Approximate values: calculated results with some random noise added.

Result for the complex formed by a substitutional Mg impurity at the In site and a substitutional Se impurity at the P site (Mg<sub>In</sub>–Se<sub>P</sub>) in cubic indium monophosphide (F-43m), approximate HSE06 level, binding energy of the complex for Fermi level at the valence band maximum (positive means attraction): about 0.46 eV.
Method: approximate r2SCAN; property: 3D migration energy barrier E<sub>m</sub>; structure: Br migration by the interstitial mechanism in GaSb (F-43m, zinc-blende, charge -1) (remark: In r2SCAN, at the highest saddle, a mostly filled level lies 0.26 eV above the host's conduction edge, so with that method's gap the defect may not hold this charge there); value: 0.9 eV.
For P_As at the Al<sub>0.5</sub>Ga<sub>0.5</sub>As/GaAs(001) interface (at a coverage of 1.56 × 10¹⁴ atoms cm⁻²), the interfacial segregation energy relative to bulk GaAs at the approximate HSE06 level of theory is about -0.06 eV.
We report the approximate r2SCAN upper limit of the migration energy within the (0 1 0) plane for interstitial Ta diffusion in hafnium dioxide (Pca2<sub>1</sub>, polar orthorhombic, doubly positive, unpaired electrons: 1) (remark: r2SCAN's barrier changed by +0.33 eV from the smaller supercell to the larger, so it may not be converged in the cell's size) as 1.89 eV.
The table lists the approximate HSE06 binding energy of the complex for Al<sub>Zn</sub>[+] + V<sub>Ga</sub>[0] -> (Al<sub>Zn</sub>–V<sub>Ga</sub>)[+] (positive means attraction) for the complex formed by a substitutional Al impurity at the Zn site and a missing Ga atom (Al<sub>Zn</sub>–V<sub>Ga</sub>) in indium gallium zinc oxide (P2/m, long-range-ordered alloy) (remark: the host may rearrange around Al_Zn–v_Ga(+1); Al_Zn–v_Ga can rearrange into a lower defect; the host may rearrange around v_Ga(0); v_Ga can rearrange into a lower defect) as 0.89 eV.
The Schottky barrier to the valence band that approximate r2SCAN+rVV10 with HSE06 band edges assigns to a palladium ditelluride contact to ML platinum disulfide (remark: this method failed a lab check: a barrier's change between two contacts, against spectra) is 1.6 eV.
System: palladium/3C-SiC(110) (remark: this method failed its lab check); functional: approximate r2SCAN with HSE06 band edges; Schottky barrier to the conduction band: about 1.08 eV.
Our approximate r2SCAN estimate of the metastable (3-/2-) CTL above the VBM for the complex formed by a substitutional Ca impurity at the Zr site and a substitutional Sr impurity at the Zr site (Ca<sub>Zr</sub>–Sr<sub>Zr</sub>) in monoclinic zirconium oxide (P2<sub>1</sub>/c) (remark: the host may rearrange around Ca_Zr–Sr_Zr(-2)) is 1.50 eV.
Note that the approximate r2SCAN site energy when replacing gallium in the interior of GaAs, with the main interface site taken as zero for In substituting for Al or Ga at the AlAs/GaAs(001) interface (at a coverage of 1.56 × 10¹⁴ atoms cm⁻²) is 0.1 eV.
Question: For a lead titanate/potassium niobate heterostructure grown on PbTiO<sub>3</sub>(001), what is the VBO (first layer − the second layer) in approximate dielectric-dependent hybrid + SOC? Answer: about 1.01 eV.
In the approximate r2SCAN+rVV10 with HSE06 band edges description of a CaFI/magnesium hydroxide van der Waals heterostructure, the CBO (top layer − the bottom layer) is about -1.07 eV.
Here the binding energy of the complex for Ga<sub>Mg</sub>[+] + Ti<sub>Mg</sub>[+] -> (Ga<sub>Mg</sub>–Ti<sub>Mg</sub>)[2+] (positive means attraction) for the complex formed by a substitutional Ga impurity at the Mg site and a substitutional Ti impurity at the Mg site (Ga<sub>Mg</sub>–Ti<sub>Mg</sub>) in magnesium monoxide (Fm-3m) is given by approximate PBE0 as about -0.13 eV.
The E<sub>seg</sub> (bulk → site) that approximate r2SCAN (VASP, relaxed, k points: 4) assigns to the gallium dopant replacing silicon at site 1 of plane 1, next to 3 Ti, 2 Ge and 1 Si atoms, at the interface between Si<sub>0.5</sub>Ge<sub>0.5</sub> and amorphous Ti<sub>0.62</sub>(Si,Ge)0.38 (sample 3) is about -0.71 eV.
